a-Po75In12Ge13 (at.%) / ML-r2SCAN+rVV10 (remark: a learned potential made the glass) / formation energy -0.01 eV/atom
amorphous Ge30Se23Te47 / ML-r2SCAN+rVV10 (remark: a learned potential made the glass) / density 5.03 g/cm³
Cd0.5Mg0.5Te/Hg0.625Cd0.375Te on CdTe(001) / ML-HSE06+SOC (remark: this method failed a lab check) / hole barrier from the first layer into the second -0.62 eV
1L-MoTe2 in contact with Hf(10-10) / ML-r2SCAN+rVV10 / unrelaxed work of separation 1.74 J/m²
body-centered tetragonal In(101) on a trigonal BaSb2O6(10-12) substrate / ML-r2SCAN+rVV10 (remark: this method failed a lab check) / work of separation 1.05 J/m²
Ca2Sn [Pnma], Ta on Sn's site / ML-r2SCAN with HSE06 band edges (remark: further charges may be stable) / transition level above valence band (+1/0) 0.03 eV
AgGaSiS4 [I-4], gallium-site nickel / ML-DD-RSH-CAM (remark: further charges may be stable) / transition level above valence band (0/-1) 1.03 eV
ScGa2N3 [Imm2] / ML-r²SCAN / formation energy -1.01 eV/atom
Ba3SnZr2O9 [P-3m1] / ML-r²SCAN / mean electron effective mass 0.78 m_e
amorphous Y36Sb6Se58 / ML-r2SCAN+rVV10 (remark: a learned potential made the glass) / formation energy -1.62 eV/atom
K4V4SO14F2 [I4/mcm] / ML-r²SCAN (remark: without LO-TO splitting) / highest zone-center phonon frequency 1208 cm-1
CaIn2Bi5 [I4/mmm], (001) facet / ML-rev-vdW-DF2 / work function 4.13 eV